Machine-learning estimates, not calculations

aluminum nitride, boron–chromium complex (B_{Al}–Cr_{i}) / ML-predicted HSE06 (remark: shallow levels aren't counted) / transition level ε(2+/1+) measured from the VBM 2.2 eV
silicon, palladium–cobalt complex (Pd_{Si}–Co_{i}) / ML-estimated HSE06 / binding energy of the complex ((Pd_{Si}-Co_{i})^0 from Pd_{Si}^1- + Co_{i}^1+, positive if bound) 0.97 eV
alpha-quartz SiO2 (P3221), Ag on Si's site next to C on Si's site / surrogate HSE06 / binding energy of the complex (neutral defects, positive if bound) 1.52 eV
cubic Y2O3 (Ia-3), Sc on Y's site next to Sn on Y's site / ML-estimated HSE06 (remark: shallow levels aren't counted) / transition level ε(2-/3-) measured from the VBM 5.44 eV